Estimated by a model fitted to DFT

ML-estimated HSE06 run on C (space group Fd-3m), Al_C-N_i complex (remark: shallow levels aren't counted) finished: transition level above valence band (+2/+1) = 0.08 eV
ML-HSE06 run on zinc-blende InP (space group F-43m), Fe_i-Ni_i pair finished: energy lowering upon pairing, Fe_i(0) + Ni_i(0) → Fe_i–Ni_i(0) = 0.27 eV
ML-predicted HSE06 run on h-BN (space group P63/mmc), first-neighbour pair formed by the N_B substitutional defect and Sn substituting for B finished: equilibrium binding energy at the valence band's top = -0.57 eV
estimated HSE06 run on crystalline InGaZnO4, with Ga and Zn ordered in rows, nearest-neighbor pair of substitutional P on the Ga sublattice and Ca on the In site finished: energy gain upon Ca_In(-1) + P_Ga(+2) → Ca_In–P_Ga(+1) = 0.79 eV
ML-predicted HSE06 run on In0.5Ga0.5As, with In and Ga in alternate (001) planes (the real alloy is mostly random), Ca in place of one In atom paired with Ge in place of one In atom finished: binding energy (positive if they attract) (between neutral defects) = 0.94 eV
ML-estimated HSE06 run on wurtzite GaN, Si_Ga-Y_Ga pair finished: energy gain upon Si_Ga(+1) + Y_Ga(0) → Si_Ga–Y_Ga(+1) = 0.14 eV
ML-HSE06 run on zinc-blende GaAs, complex of substitutional carbon on the arsenic sublattice and lithium in place of one gallium atom (remark: shallow levels aren't counted) finished: transition level above valence band (0/-1) = 0.09 eV
surrogate HSE06 run on cuprite Cu2O, V_O defect paired with the Sr-on-Cu substitution at nearest-neighbour distance finished: binding energy for Sr_Cu(+1) + v_O(0) → Sr_Cu–v_O(+1) = 0.3 eV
ML-HSE06 run on monoclinic HfO2 (space group P21/c), Li atom occupying a Hf site paired with an extra, interstitial N atom finished: charge-conserving binding energy for Li_Hf(0) + N_i(+3) → Li_Hf–N_i(+3) = 2.54 eV
surrogate HSE06 run on HfZrO4 (space group Pc), Fe_Zr-K_i pair, an ordered alloy finished: binding energy with pair and constituents neutral = 4.85 eV
ML-predicted HSE06 run on β-Ga2O3, nearest-neighbor pair of an O_i interstitial and a Be_i interstitial finished: neutral complex dissociation energy = 4.4 eV
surrogate r2SCAN run on TiO2, Ba interstitial in charge state +2, rutile finished: long-range migration barrier = 1.67 eV
estimated HSE06 run on SiGe, ordered as zinc blende (the real alloy is random), Ga_Si-Cr_i complex (remark: shallow levels aren't counted) finished: +1/0 thermodynamic level (from VBM) = 0.44 eV
surrogate HSE06 run on 4H-SiC, Cu interstitial carrying total charge +2 finished: migration barrier = 1.8 eV
ML-predicted HSE06 run on CaF2 (space group Fm-3m), Zn_Ca-H_i complex finished: binding energy of the neutral pair = 0.56 eV
ML-HSE06 run on α-quartz SiO2, Sn on Si's site next to a vacancy of Si finished: binding energy (positive if they attract) (Sn_Si(0) + v_Si(-2) → Sn_Si–v_Si(-2)) = 1.91 eV
ML-r2SCAN run on LaAlO3, Au atom at an interstitial site [-1], rhombohedral finished: rate-limiting migration barrier = 1.13 eV
ML-estimated HSE06 run on α-Al2O3, Si on the Al site paired with a Na_i interstitial finished: binding energy (positive if they attract) (Fermi level at the valence band's top) = -0.34 eV
estimated HSE06 run on orthorhombic Si2N2O, F on O's site next to La on Si's site finished: binding energy with pair and constituents neutral = 5.17 eV
ML-estimated HSE06 run on bixbyite Y2O3, O atom at an interstitial site beside Te at an O site finished: pair binding energy at total charge +4 = 2.36 eV
ML-HSE06 run on cubic Sc2O3, Al on Sc's site next to Re on Sc's site (remark: shallow levels aren't counted) finished: -1/-2 charge-state transition energy above the VBM = 5.3 eV
ML-estimated HSE06 run on bixbyite In2O3 (space group Ia-3), B_In-Cl_i pair finished: binding energy of the complex formed via B_In(0) + Cl_i(+1) → B_In–Cl_i(+1) = 0.85 eV
ML-HSE06 run on cubic BAs, Ta_B substitutional defect and a single Sb atom replacing B side by side finished: charge-conserving binding energy for Sb_B(0) + Ta_B(0) → Sb_B–Ta_B(0) = 0.32 eV
ML-predicted HSE06 run on silicon, W on interstitial sites carrying total charge 0 finished: migration barrier = 2.24 eV
ML-estimated HSE06 run on YF3, La(i)^+3, orthorhombic finished: migration barrier = 1.97 eV
ML-predicted HSE06 run on β-Si3N4, nearest-neighbour configuration of Mg at a site normally held by Si and a single Sn atom replacing Si finished: binding energy of the +1 complex = 0.39 eV
ML-estimated HSE06 run on hafnon, HfSiO4, +3 state of W interstitial finished: migration barrier = 1.06 eV
ML-estimated r2SCAN run on GeO2 (space group P42/mnm), Nb on the Ge site paired with a Ge vacancy [-3], rutile finished: rate-limiting migration barrier = 3.21 eV
estimated HSE06 run on monoclinic ZrO2, Sc at a site normally held by Zr with the Zr monovacancy as its nearest neighbour finished: association energy for Sc_Zr(-1) + v_Zr(-4) → Sc_Zr–v_Zr(-5) = -0.57 eV
ML-r2SCAN run on zinc-blende ZnSe, +3 state of F_Se with a neighbouring V_Se finished: migration enthalpy = 1.59 eV
ML-predicted HSE06 run on 2H-WSe2, Ba substituting for W immediately neighbouring an interstitial H atom (remark: shallow levels aren't counted) finished: (+1/0) level measured from the valence band maximum = 0.23 eV
surrogate HSE06 run on tetragonal SrTiO3 (space group I4/mcm), Al on Sr's site next to Zr on Sr's site finished: binding energy (positive if they attract) (Al_Sr(0) + Zr_Sr(+1) → Al_Sr–Zr_Sr(+1)) = 0.06 eV